Surrogate-model predictions

Calculations on the N–Sn complex (N_i–Sn_Ga) in GaP with ML-estimated DFT-HSE06 (remark: shallow levels aren't counted) yield a (+2/+1) thermodynamic transition level above the valence band edge of 0 eV.

Calculations on the Na–Zn complex (Na_i–Zn_Sr) in tetragonal SrTiO3 (space group I4/mcm) with surrogate DFT-HSE06 (remark: shallow levels aren't counted) yield a (+1/-1) thermodynamic transition level above the valence band edge of 3.27 eV.

Calculations on Ge on In's site next to Ge on In's site in bixbyite In2O3 (space group Ia-3) with surrogate DFT-HSE06 yield an association energy (positive if bound) for Fermi level in the middle of the gap of -0.3 eV.

With ML-estimated DFT-HSE06, we obtain for Te on As's site next to Y on B's site in cubic BAs (space group F-43m) an association energy (positive if bound) for Fermi level in the middle of the gap of 0.06 eV.